Approximate values: calculated results with some random noise added.

We consider an interstitial N atom adjacent to a Si dopant on a Hf site in monoclinic hafnium dioxide (P2_1/c, #14), for which the approximate HSE transition level below conduction band (+2/+1) is about 3.1 eV.
With the approximate r²SCAN functional, the transition level above valence band (+1/0) for Ca on Al's site next to Zn on Al's site in wurtzite AlN (P63mc) works out to 0.20 eV.
In this work, the binding energy (positive if they attract) (N_O(-1) + v_O(-2) → N_O–v_O(-3)) for a vacant O site adjacent to a N dopant on an O site in ferroelectric orthorhombic hafnium dioxide (remark: a level of N_O–v_O may be missing) at the approximate r²SCAN level is about -0.03 eV.
Estimated binding energy (positive if they attract) (Hf_Si(0) + v_N(+1) → Hf_Si–v_N(+1)) for a vacant N site adjacent to a Hf dopant on a Si site in β-trisilicon tetranitride (approximate HSE): about 1.49 eV.
When a ZrSe3/WSi2N4 heterobilayer is treated with approximate r2SCAN+rVV10 with HSE06 band edges, the electron barrier from the lower sheet into the upper is -2.02 eV.
This section concerns the As–vacancy pair in carbon (C) (Fd-3m, #227), whose binding energy (positive if they attract) (between neutral defects) in approximate HSE is about 10.2 eV.
The approximate HSE binding energy (positive if they attract) (Si_Hf(+1) + W_Hf(+2) → Si_Hf–W_Hf(+3)) for Si on Hf's site next to W on Hf's site in monoclinic HfO2 (P21/c) is 0.45 eV.
Checked the approximate HSE binding energy (positive if they attract) (P_C(+1) + C_i(+2) → P_C–C_i(+3)) for the C self-interstitial adjacent to a P dopant on a C site in 4H-carborundum (P6_3mc, #186) (remark: P_C–C_i(+3) has rearranged away from the named sites) and got about -0.83 eV.
Density functional theory with approximate r²SCAN puts the migration barrier (along [0 0 1]) for diffusion of interstitial Pd in zirconium orthosilicate (ZrSiO4) (I4_1/amd, #141, zircon-type, q=+2) at about 0.85 eV.
The value we adopt for the approximate r2SCAN+rVV10 with HSE06 band edges conduction offset (film less substrate) of a film of mullite-type Bi2Al4O9 (100) on tetragonal BAsO4 (100) is about 2.90 eV.
The approximate r²SCAN prediction for the segregation energy (from the interior of InP) of gallium substituted for aluminum or indium at the interface between In0.5Al0.5As and the InP(001) substrate (0.72×10¹⁴ cm⁻²) is -0.12 eV.
Next is Ti on Hf's site next to interstitial O in HfO2 (Pca21), where approximate HSE puts the binding energy (positive if they attract) (between neutral defects) at about -0.10 eV.
In the approximate r2SCAN (VASP, relaxed, k points: 4) description of carbon replacing silicon at site 1 (surrounded by 2 Ge and 2 Si) in atomic layer 4 of sample 1 of an amorphous Ti0.62(Si,Ge)0.38 contact on Si0.5Ge0.5, the segregation energy from the bulk is -0.21 eV.
The approximate r²SCAN result for the upper bound on the migration barrier (in all three dimensions) of diffusion of interstitial Fe in stannic oxide (SnO2) (P4_2/mnm, #136, rutile, q=+3, unpaired electrons: 5) is about 2.03 eV.
The value we adopt for the approximate r²SCAN transition level above valence band (+1/0) of a Sn dopant on a Ga site adjacent to a Mg dopant on a Ga site in β-gallia (C2/m, #12) is 0.0 eV.
